ML estimates (not calculations)

Calculations on AgSiTe2 [P21/c] with ML-r2SCAN+rVV10 yield a bulk modulus K of 25.6 GPa.
With ML-r2SCAN+rVV10 with HSE06 band edges, we obtain for P21/c Pt5Se4(001) on Pnma MoO3(100) (remark: this method failed a lab check) a Schottky barrier height for electrons of 0.29 eV.
With ML-r2SCAN+U, we obtain for CrMnZrO6 [P42nm] a hole effective mass mh* of 3.08 m_e.
Calculations on amorphous silicon calcium oxynitride (Ca/(Si+Ca) = 0.09, N/(N+O) = 0.66) with ML-r2SCAN+rVV10 (remark: a learned potential made the glass) yield a density (d) of 2.87 g/cm^3.